Surrogate-model predictions

wurtzite GaN (space group P63mc), As on N's site next to Mo on Ga's site | estimated HSE06 | binding energy of the complex (As_N⁰ + Mo_Ga⁰ → (As_N-Mo_Ga)⁰, positive if bound) 0.55 eV
monoclinic hafnia (space group P2₁/c, no. 14), defect pair of hafnium-site calcium and oxygen-site phosphorus (Ca_Hf–P_O) | ML-HSE06 | binding energy of the complex (Ca_Hf⁰ + P_O⁵⁺ → (Ca_Hf-P_O)⁵⁺, positive if bound) 3.25 eV
SiC (space group F-43m), Au migration by the interstitial mechanism, 3C, charge -1 | surrogate r²SCAN | migration barrier 1.96 eV
rutile tin dioxide, defect pair of tin-site tantalum and oxygen-site tellurium (Ta_Sn–Te_O) | ML-estimated HSE06 | binding energy of the complex (Fermi level at the valence band maximum, positive if bound) -1.07 eV
zinc sulphide (ZnS) (space group F4̄3m, no. 216), palladium diffusing interstitially, zinc-blende, charge state +2 | ML-estimated HSE06 | migration barrier 0.87 eV
zinc telluride (ZnTe) (space group F4̄3m, no. 216), defect pair of zinc-site beryllium and zinc-site nickel (Be_Zn–Ni_Zn) | ML-HSE06 | binding energy of the complex (neutral defects, positive if bound) 0.07 eV
alpha-quartz SiO2 (space group P3221), Na on Si's site next to interstitial K | ML-HSE06 | binding energy of the complex (Na_Si⁻ + Kᵢ⁺ → (Na_Si-Kᵢ)⁰, positive if bound) 2.65 eV
InGaZnO4 (space group P2/m), Nb on Zn's site next to Se on O's site, an ordered alloy | ML-predicted HSE06 | binding energy of the complex (Nb_Zn⁺ + Se_O⁰ → (Nb_Zn-Se_O)⁺, positive if bound) 0.14 eV
diamond cubic Si (space group Fd-3m), Pd on Si's site next to interstitial Cl | surrogate HSE06 | binding energy of the complex (Pd_Si⁰ + Clᵢ⁺ → (Pd_Si-Clᵢ)⁺, positive if bound) 0.98 eV
fluorite calcium fluoride, defect pair of calcium-site yttrium and interstitial hydrogen (Y_Ca–Hᵢ) | ML-estimated HSE06 | binding energy of the complex (Y_Ca⁻ + Hᵢ⁻ → (Y_Ca-Hᵢ)²⁻, positive if bound) -0.22 eV
tungsten disulfide (WS₂) (space group P6₃/mmc, no. 194), beryllium diffusing interstitially, bulk 2H, charge state +2 | ML-estimated HSE06 | migration barrier 0.6 eV
wurtzite aluminum nitride (space group P6₃mc, no. 186), defect pair of aluminum-site silver and aluminum-site tin (Ag_Al–Sn_Al) | ML-estimated HSE06 (remark: shallow levels aren't counted) | (+/0) charge transition level above the VBM 0.73 eV
bixbyite In2O3 (space group Ia-3), W on In's site next to interstitial K | estimated HSE06 (remark: shallow levels aren't counted) | (4+/3+) charge transition level above the VBM 2.28 eV
CuAu-I ordered In₀.₅Ga₀.₅As (space group P4̄m2, no. 115), defect pair of indium-site carbon and interstitial iron (C_In–Feᵢ), ordered alloy structure | ML-predicted HSE06 | binding energy of the complex (C_In⁺ + Feᵢ⁰ → (C_In-Feᵢ)⁺, positive if bound) 0.32 eV
zirconium silicate (ZrSiO₄) (space group I4₁/amd, no. 141), defect pair of silicon-site carbon and oxygen-site fluorine (C_Si–F_O) | ML-predicted HSE06 | binding energy of the complex (C_Si⁰ + F_O⁻ → (C_Si-F_O)⁻, positive if bound) 1.62 eV
carbon (C) (space group Fd3̄m, no. 227), gold–vacancy pair moving on the carbon sublattice, diamond-cubic, charge state +1 | ML-estimated r²SCAN | migration barrier 7.74 eV
monoclinic zirconium dioxide (space group P2₁/c, no. 14), defect pair of zirconium-site lanthanum and an oxygen interstitial (La_Zr–Oᵢ) | ML-HSE06 | binding energy of the complex (neutral defects, positive if bound) 1.01 eV
sinoite (disilicon dinitride oxide), defect pair of a nitrogen-on-silicon antisite and an oxygen-on-nitrogen antisite (N_Si–O_N) | ML-HSE06 | binding energy of the complex (N_Si³⁻ + O_N⁻ → (N_Si-O_N)⁴⁻, positive if bound) 1.34 eV
zircon-type hafnium silicate, defect pair of hafnium-site arsenic and oxygen-site nitrogen (As_Hf–N_O) | ML-HSE06 (remark: shallow levels aren't counted) | (2-/4-) charge transition level above the VBM 6.39 eV
beta-Si3N4 (space group P63/m), Na on Si's site next to Sc on Si's site | surrogate HSE06 | binding energy of the complex (Na_Si⁺ + Sc_Si⁰ → (Na_Si-Sc_Si)⁺, positive if bound) 1.02 eV
gallium(III) oxide (Ga₂O₃) (space group C2/m, no. 12), helium diffusing interstitially, β-phase, charge state +2 | surrogate r²SCAN | migration barrier 0.89 eV
Sc2O3 (space group Ia-3), As migration by the interstitial mechanism, bixbyite, charge +3 | ML-estimated r²SCAN | migration barrier 1.98 eV
zinc-blende gallium arsenide, defect pair of gallium-site lithium and gallium-site lithium (Li_Ga–Li_Ga) | ML-estimated HSE06 | binding energy of the complex (Li_Ga²⁻ + Li_Ga²⁻ → (Li_Ga-Li_Ga)⁴⁻, positive if bound) -1.3 eV
boron arsenide (BAs) (space group F4̄3m, no. 216), gold diffusing interstitially, zinc-blende, charge state +1 | ML-estimated HSE06 | migration barrier 1.09 eV
tetragonal SrTiO3 (space group I4/mcm), Mg on Ti's site next to W on Ti's site | ML-estimated HSE06 | binding energy of the complex (Mg_Ti²⁻ + W_Ti⁺ → (Mg_Ti-W_Ti)⁻, positive if bound) 0.07 eV
magnesium oxide (MgO) (space group Fm3̄m, no. 225), titanium diffusing interstitially, rock-salt, charge state +3 | ML-predicted HSE06 | migration barrier 1.76 eV
alpha-aluminum oxide (space group R3̄c, no. 167), defect pair of aluminum-site gallium and oxygen-site sulfur (Ga_Al–S_O) | ML-HSE06 | binding energy of the complex (neutral defects, positive if bound) 0.31 eV
ordered Hf₀.₅Zr₀.₅O₂ (space group Pc, no. 7), defect pair of zirconium-site germanium and hafnium-site lutetium (Ge_Zr–Lu_Hf), ordered alloy structure | surrogate HSE06 | binding energy of the complex (Ge_Zr⁰ + Lu_Hf⁻ → (Ge_Zr-Lu_Hf)⁻, positive if bound) 0.18 eV
cubic boron nitride, defect pair of nitrogen-site chlorine and boron-site tungsten (Cl_N–W_B) | estimated HSE06 | binding energy of the complex (neutral defects, positive if bound) 2.96 eV
α-quartz germania, defect pair of oxygen-site carbon and a germanium-on-oxygen antisite (C_O–Ge_O) | ML-HSE06 | binding energy of the complex (neutral defects, positive if bound) 3.05 eV
nickel monosilicide (NiSi) (space group Pnma, no. 62), sodium–vacancy pair moving on the silicon sublattice, orthorhombic | ML-r²SCAN | migration barrier 2.16 eV
diamond-cubic germanium, defect pair of interstitial hydrogen and interstitial nitrogen (Hᵢ–Nᵢ) | surrogate HSE06 | binding energy of the complex (Hᵢ⁺ + Nᵢ⁻ → (Hᵢ-Nᵢ)⁰, positive if bound) 2.24 eV